Estimates for ideal, clean interfaces

1. Pnma Cr3C(011) on Pm-3m ErMg(100): estimated r2SCAN+rVV10 work per unit area to separate the interface into two free surfaces 3.6 J/m²
2. orthorhombic BiInO$_3$(100) on top of perovskite LaLuO$_3$(100): estimated r2SCAN+rVV10 work per unit area to separate the interface into two free surfaces 2.5 J/m²
3. orthorhombic PtSi(011) on top of orthorhombic Cr$_3$C$_2$(001): estimated r2SCAN+rVV10 work per unit area to separate the interface into two free surfaces 3.4 J/m²
4. hexagonal Ho(0001) on top of cubic LaMg$_2$(100): estimated r2SCAN+rVV10 work per unit area to separate the interface into two free surfaces 2.1 J/m²
5. F-43m GaAs(110) on R-3m Ba3V2O8(0001): estimated r2SCAN+rVV10 work per unit area to separate the interface into two free surfaces 0.3 J/m²
6. hexagonal Zr$_5$Si$_3$(10$\bar{1}$0) on top of tetragonal Ba$_2$SnO$_4$(001): estimated r2SCAN+rVV10 (remark: this method failed a lab check: work of separation) work per unit area to separate the interface into two free surfaces 1.8 J/m²
7. Li(110) coating on HfSi(210): estimated r2SCAN+rVV10 (remark: this method has passed no lab check, and failed one on pairs that react) reversible work per unit area to separate the interface into two free surfaces 1.8 J/m²
8. tetragonal MnIr(110) on top of orthorhombic NbB(111): estimated r2SCAN+rVV10 work per unit area to separate the interface into two free surfaces 4.5 J/m²